Surrogate-model predictions

When Nb on Al's site next to O on N's site in wurtzite AlN [P63mc] is calculated with surrogate DFT-HSE06, the pair binding energy for neutral defects (energy cost of separating the pair) is 1.32 eV. We ran ML-estimated DFT-HSE06 on Fe on Ga's site next to interstitial F in beta-Ga2O3 [C2/m] (remark: shallow levels aren't counted) and found that its trap level E<sub>t</sub> − E<sub>v</sub> (0/1-) is 1.53 eV. When Ga-vacancy-assisted migration of Ga-site B in gallium(III) antimonide (q = +1) is calculated with surrogate DFT-r2SCAN, the migration barrier is 2.06 eV. We ran estimated DFT-HSE06 on the complex formed by Bi incorporated on the Si sublattice and Te incorporated on the Si sublattice in 3C-carborundum and found that its pair binding energy for n-type limit, E<sub>F</sub> = E<sub>c</sub> (energy cost of separating the pair) is -0.47 eV. When the complex formed by P incorporated on the Ge sublattice and Te incorporated on the O sublattice in quartz-type germanium(IV) oxide is calculated with surrogate DFT-HSE06, the pair binding energy for (P<sub>Ge</sub>–Te<sub>O</sub>)<sup>4+</sup> from P<sub>Ge</sub><sup>1+</sup> + Te<sub>O</sub><sup>3+</sup> (energy cost of separating the pair) is -1.14 eV. We ran surrogate DFT-HSE06 on the complex formed by Re incorporated on the Hf sublattice and an interstitial K atom in ferroelectric orthorhombic hafnium(IV) oxide (remark: shallow levels aren't counted) and found that its trap level E<sub>t</sub> − E<sub>v</sub> (1-/2-) is 4.94 eV. When the complex formed by Hf incorporated on the Al sublattice and I incorporated on the O sublattice in θ-aluminum(III) oxide [C2/m] is calculated with surrogate DFT-HSE06 (remark: shallow levels aren't counted), the trap level E<sub>t</sub> − E<sub>v</sub> (3+/2+) is 0.1 eV. When Ti on Ge's site next to interstitial H in diamond-cubic Ge [Fd-3m] is calculated with ML-DFT-HSE06, the pair binding energy for (Ti<sub>Ge</sub>–H<sub>i</sub>)<sup>1+</sup> from Ti<sub>Ge</sub><sup>0</sup> + H<sub>i</sub><sup>1+</sup> (energy cost of separating the pair) is 0.34 eV. When F<sub>i</sub> diffusion in orthorhombic disilicon dinitride oxide [Cmc2<sub>1</sub>] (orthorhombic, q = +1) is calculated with surrogate DFT-HSE06, the migration barrier is 1.85 eV. We ran surrogate DFT-HSE06 on the complex formed by Zr incorporated on the B sublattice and an interstitial Be atom in h-boron nitride and found that its pair binding energy for (Zr<sub>B</sub>–Be<sub>i</sub>)<sup>3+</sup> from Zr<sub>B</sub><sup>1+</sup> + Be<sub>i</sub><sup>2+</sup> (energy cost of separating the pair) is -0.73 eV. When the complex formed by Hf incorporated on the Si sublattice and Sc incorporated on the Si sublattice in low quartz (silicon(IV) oxide) is calculated with ML-predicted DFT-HSE06, the pair binding energy for (Hf<sub>Si</sub>–Sc<sub>Si</sub>)<sup>1-</sup> from Hf<sub>Si</sub><sup>0</sup> + Sc<sub>Si</sub><sup>1-</sup> (energy cost of separating the pair) is -0.19 eV. We ran estimated DFT-HSE06 on the complex formed by C incorporated on the N sublattice and an interstitial F atom in gallium mononitride (remark: shallow levels aren't counted) and found that its trap level E<sub>t</sub> − E<sub>v</sub> (1-/2-) is 1.88 eV.